CdZnTe2(001)–ReSi interface / ML-DFT (r2SCAN) / interfacial energy: 1.66 J/m^2
Sc4Ti3Co3CuW2 (P4/mmm), (110) surface / ML-DFT (r2SCAN) / surface energy per unit area: 1.88 J/m^2
NiBe2 (Pnma, orthorhombic) / ML-DFT (r2SCAN) / shear modulus: 100 GPa
Rh5IrPd2(301) surface (I4/mmm, tetragonal) / ML-DFT (r2SCAN) / surface energy per unit area: 2.12 J/m^2